Values estimated by a neural network (not first-principles results)

[ML-r2SCAN meta-GGA] YRuIn (space group Pnma): smallest principal value of unscreened ħω_p = 2.7 eV
[ML-r2SCAN meta-GGA] Ir₂TaTiSc (space group I-4m2, No. 119): smallest principal value of unscreened ħω_p = 3.3 eV
[ML-r2SCAN meta-GGA] Pd₂MgSr₂ (space group P4/mbm, No. 127): smallest principal value of unscreened ħω_p = 3.3 eV
[ML-r2SCAN meta-GGA] Mg3PdZn3 (space group C2/m): smallest principal value of unscreened ħω_p = 5.0 eV
[ML-r2SCAN meta-GGA] BaZnIn4 (space group Cmcm): smallest principal value of unscreened ħω_p = 4.0 eV
[ML-r2SCAN meta-GGA] TiNiCaSi₂ (space group I-4m2, No. 119): smallest principal value of unscreened ħω_p = 2.1 eV
[ML-r2SCAN meta-GGA] Pt₂Pd₂Al₅ (space group P-43m, No. 215): smallest principal value of unscreened ħω_p = 4.8 eV
[ML-r2SCAN meta-GGA] In₂AlFe (space group I4/mmm, No. 139): smallest principal value of unscreened ħω_p = 2.8 eV
[ML-r2SCAN meta-GGA] Pd₁₀GaNa (space group Pbam, No. 55): smallest principal value of unscreened ħω_p = 3.6 eV
[ML-r2SCAN meta-GGA] MnSrSb₂ (space group P4/nmm, No. 129): smallest principal value of unscreened ħω_p = 0.2 eV
[ML-r2SCAN meta-GGA] NiMo₁₀Sb₅ (space group Cm, No. 8): smallest principal value of unscreened ħω_p = 2.0 eV
[ML-r2SCAN meta-GGA] Sr2Zn4MgAl3 (space group P-4m2): smallest principal value of unscreened ħω_p = 5.1 eV
[ML-r2SCAN meta-GGA] InTaHf₂ (space group P4/mmm, No. 123): smallest principal value of unscreened ħω_p = 3.1 eV
[ML-r2SCAN meta-GGA] VPt₂Sr₃ (space group Cmmm, No. 65): smallest principal value of unscreened ħω_p = 1.6 eV
[ML-r2SCAN meta-GGA] Be₁₂Ta₃C₁₀ (space group Pmm2, No. 25): smallest principal value of unscreened ħω_p = 1.6 eV
[ML-r2SCAN meta-GGA] Bi₃Ni₁₂Sb (space group P4/mmm, No. 123): smallest principal value of unscreened ħω_p = 3.1 eV
[ML-r2SCAN meta-GGA] Ba₃Ga₂Sb₃Pd₆Pt (space group P-3m1, No. 164): smallest principal value of unscreened ħω_p = 1.8 eV
[ML-r2SCAN meta-GGA] Au₄Ag₇In₆ScRb₂ (space group R-3m, No. 166): smallest principal value of unscreened ħω_p = 2.3 eV
[ML-r2SCAN meta-GGA] Mn2Si (space group P21/m): smallest principal value of unscreened ħω_p = 2.2 eV
[ML-r2SCAN meta-GGA] WIr2Ni (space group Ama2): smallest principal value of unscreened ħω_p = 2.6 eV
[ML-r2SCAN meta-GGA] Rh₂Pd₅Ge (space group Pbam, No. 55): smallest principal value of unscreened ħω_p = 3.2 eV
[ML-r2SCAN meta-GGA] PdCu₂Co₂Ti₆ (space group P-3m1, No. 164): smallest principal value of unscreened ħω_p = 2.2 eV
[ML-r2SCAN meta-GGA] BaAgNi (space group I4mm): smallest principal value of unscreened ħω_p = 2.6 eV
[ML-r2SCAN meta-GGA] Ga₂Pd₅LaAg (space group P4/mmm, No. 123): smallest principal value of unscreened ħω_p = 3.9 eV
[ML-r2SCAN meta-GGA] Mg₅Mo (space group P321, No. 150): smallest principal value of unscreened ħω_p = 2.4 eV
[ML-r2SCAN meta-GGA] FeNiIr4Ga2 (space group P4/mmm): smallest principal value of unscreened ħω_p = 4.3 eV
[ML-r2SCAN+rVV10] AlIn₄Ge₃Bi₅ (space group I4/m, No. 87): smallest principal value of unscreened ħω_p = 3.8 eV
[ML-r2SCAN meta-GGA] Ba2ScIn6 (space group P-3m1): smallest principal value of unscreened ħω_p = 2.9 eV
[ML-r2SCAN meta-GGA] Ga₃AgPd₂Y₃ (space group P-62m, No. 189): smallest principal value of unscreened ħω_p = 3.1 eV
[ML-r2SCAN meta-GGA] AgMn (space group R-3, No. 148): smallest principal value of unscreened ħω_p = 3.4 eV
[ML-r2SCAN meta-GGA] Al₃Ti₂C₄ (space group P6₃/mmc, No. 194): smallest principal value of unscreened ħω_p = 0.4 eV
[ML-r2SCAN meta-GGA] Th6W5Sb (space group Immm): smallest principal value of unscreened ħω_p = 2.4 eV